Output of a DFT surrogate for possibly hypothetical materials:

ML-r2SCAN+rVV10 shifted to the HSE06 gap run on triclinic C17H11NO (P-1, #2) finished: refractive index at 589 nm = 2.14
ML-r2SCAN shifted to the HSE06 gap run on trigonal Np2POH (P3m1, #156) finished: refractive index at 589 nm = 3.86
ML-r2SCAN shifted to the HSE06 gap run on monoclinic BaZnSn2O6 (C2/c, #15) finished: refractive index at 589 nm = 1.90
ML-r2SCAN shifted to the HSE06 gap+SOC run on hexagonal FrSnBi (P6_3mc, #186) finished: refractive index at 589 nm = 3.59
ML-r2SCAN+rVV10 shifted to the HSE06 gap run on monoclinic CsAlAs2Se2S5 (C2, #5) finished: refractive index at 589 nm = 2.54
ML-r2SCAN shifted to the HSE06 gap run on rhombohedral NiPdO3 (R-3, #148) finished: refractive index at 589 nm = 3.16
ML-r2SCAN+rVV10 shifted to the HSE06 gap run on MgIn2Te2Se2 (P1) finished: refractive index at 589 nm = 3.00
ML-r2SCAN shifted to the HSE06 gap run on trigonal MgTiMoO6 (P-31c, #163) finished: refractive index at 589 nm = 2.49
ML-r2SCAN+rVV10 shifted to the HSE06 gap run on Li2AgVS4 (P-42m) finished: refractive index at 589 nm = 2.43
ML-r2SCAN+rVV10 shifted to the HSE06 gap run on InH2Br (R-3m) finished: refractive index at 589 nm = 2.22
ML-r2SCAN shifted to the HSE06 gap run on monoclinic Cs2GaP3O10 (P2_1/c, #14) finished: refractive index at 589 nm = 1.58
ML-r2SCAN shifted to the HSE06 gap run on orthorhombic K2XeF8 (Imm2, #44) finished: refractive index at 589 nm = 1.67
ML-r2SCAN+rVV10 shifted to the HSE06 gap run on monoclinic NaAcSnS4 (P2_1/m, #11) finished: refractive index at 589 nm = 2.35
ML-r2SCAN shifted to the HSE06 gap run on orthorhombic CsZnF3 (Cmcm, #63) finished: refractive index at 589 nm = 1.54
ML-r2SCAN+rVV10 shifted to the HSE06 gap run on monoclinic C4H8N3O3P (P2_1, #4) finished: refractive index at 589 nm = 1.74
ML-r2SCAN shifted to the HSE06 gap run on rhombohedral GdSc3(BO3)4 (R32, #155) finished: refractive index at 589 nm = 1.77
ML-r2SCAN shifted to the HSE06 gap run on trigonal MgPd(VO4)2 (P-3, #147) finished: refractive index at 589 nm = 2.38
ML-r2SCAN+U shifted to the HSE06 gap run on monoclinic BaZnPPbNO8 (C2/c, #15) finished: refractive index at 589 nm = 1.84
ML-r2SCAN shifted to the HSE06 gap run on Na4SrU3B6O21 (Cc) finished: refractive index at 589 nm = 1.74
ML-r2SCAN shifted to the HSE06 gap run on triclinic NaLiBeNbF7 (P1, #1) finished: refractive index at 589 nm = 1.50
ML-r2SCAN shifted to the HSE06 gap run on monoclinic FeCe2Se5 (C2/c, #15) finished: refractive index at 589 nm = 3.40
ML-r2SCAN shifted to the HSE06 gap run on Rb4Sc2UWO11 (P-1) finished: refractive index at 589 nm = 1.98
ML-r2SCAN+U shifted to the HSE06 gap run on orthorhombic TaZnIn2NiW2O14 (Pnma, #62) finished: refractive index at 589 nm = 2.54
ML-r2SCAN shifted to the HSE06 gap run on monoclinic Cs2Y2PuS6 (C2/m, #12) finished: refractive index at 589 nm = 2.29
ML-r2SCAN shifted to the HSE06 gap run on AgAlO2 (Fd-3m) finished: refractive index at 589 nm = 2.12
ML-r2SCAN+rVV10 shifted to the HSE06 gap run on GeH26N49 (I41/a) finished: refractive index at 589 nm = 1.68
ML-r2SCAN+rVV10 shifted to the HSE06 gap run on triclinic Cs4TcAuIBr10 (P-1, #2) finished: refractive index at 589 nm = 2.19
ML-r2SCAN shifted to the HSE06 gap run on monoclinic CuIn2Br8 (C2/m, #12) finished: refractive index at 589 nm = 2.13
ML-r2SCAN shifted to the HSE06 gap run on FrOH·H2O (Amm2) finished: refractive index at 589 nm = 1.60
ML-r2SCAN+U shifted to the HSE06 gap run on monoclinic BaFeNpSe5 (C2/c, #15) finished: refractive index at 589 nm = 2.95
ML-r2SCAN+rVV10 shifted to the HSE06 gap run on monoclinic HfO(NO3)2 (Pm, #6) finished: refractive index at 589 nm = 1.72
ML-r2SCAN+U shifted to the HSE06 gap run on orthorhombic CaVSb2O8 (Cmmm, #65) finished: refractive index at 589 nm = 2.11